Estimated by a model fitted to DFT

ZrSi2(001)/Os(0001) interface / ML-r2SCAN+rVV10 (remark: this method has passed no lab check, and failed one on pairs that react) / work of separation (WoS): 4.1 J/m^2
Ho(0001) [P63/mmc] on an In(110) [I4/mmm] substrate / ML-r2SCAN+rVV10 / work of interfacial separation: 2.3 J/m^2
Ni3Sn4(100) [C2/m] on a MgI2(01-11) [P-3m1] substrate / ML-r2SCAN+rVV10 (remark: this method failed a lab check: work of separation) / work of interfacial separation: 0.8 J/m^2
Co2Si(101) [Pnma] on a MoP(10-10) [P-6m2] substrate / ML-r2SCAN+rVV10 / work of interfacial separation: 4 J/m^2
MgF2(100) [P42/mnm] on a CdZnTe2(100) [P-4m2] [zincblende (110)] substrate / ML-r2SCAN+rVV10 / work of interfacial separation: 0.2 J/m^2
FePt(001) [P4/mmm] on a Bi2Ru2O7(100) [Fd-3m] substrate / ML-r2SCAN+rVV10 / work of interfacial separation: 2.2 J/m^2
P42/n Hf3Ge(100) on Cmcm HfGe2(010) / ML-r2SCAN+rVV10 / work of interfacial separation: 3.6 J/m^2
TiAl(001) [P4/mmm] on a Cu2ZnSnSe4(001) [I-4] substrate / ML-r2SCAN+rVV10 (remark: this method failed a lab check: work of separation) / work of interfacial separation: 3.7 J/m^2
IrSi(011) [Pnma] on a CaGeN2(100) [I-42d] substrate / ML-r2SCAN+rVV10 (remark: this method failed a lab check: work of separation) / work of interfacial separation: 3.1 J/m^2
LaPd3(111) [Pm-3m] on a PtCoO2(0001) [R-3m] substrate / ML-r2SCAN+rVV10 / work of interfacial separation: 4.4 J/m^2
Fm-3m NaI(100) on Fm-3m LiF(100) / ML-r2SCAN+rVV10 / work of interfacial separation: 0.2 J/m^2
Pm-3m VIr3(100) on I41/amd NbBO4(110) / ML-r2SCAN+rVV10 (remark: this method failed a lab check: work of separation) / work of interfacial separation: 2.6 J/m^2
BaPd(010) [Cmcm] on a LaNi2(110) [Fd-3m] substrate / ML-r2SCAN+rVV10 / work of interfacial separation: 1.1 J/m^2
BaPd(010) [Cmcm] on a NbIr(101) [P4/mmm] substrate / ML-r2SCAN+rVV10 / work of interfacial separation: 1.9 J/m^2
PtGe(101) [Pnma] on a Cu3Sn(021) [Pmmn] substrate / ML-r2SCAN+rVV10 / work of interfacial separation: 2.2 J/m^2
ZrN(100) [Fm-3m] on a ZnS(110) [F-43m] substrate / ML-r2SCAN+rVV10 (remark: this method failed a lab check: work of separation) / work of interfacial separation: 1 J/m^2